Machine-learning estimates, not calculations

According to ML-estimated HSE06, a complex of substitutional Mn on the La sublattice and substitutional Si on the Al sublattice in rhombohedral LaAlO3 [R-3c] has a complex binding energy, Mn_La(-2) + Si_Al(+1) → Mn_La–Si_Al(-1) of 0.41 eV.
At the estimated HSE06 level, interstitial Mn as a nearest neighbour of one Cl atom in an interstitial position in bixbyite In2O3 shows a stabilization energy of the pair in Cl_i(+1) + Mn_i(+2) → Cl_i–Mn_i(+3) of -0.45 eV.
At the surrogate HSE06 level, Si on C's site next to Sn on Si's site in 4H-SiC shows an energy lowering upon pairing, Si_C(+1) + Sn_Si(0) → Si_C–Sn_Si(+1) of 0.14 eV.
According to surrogate HSE06, B on C's site next to Si on C's site in diamond has a binding energy evaluated at the valence band's top of 0.58 eV.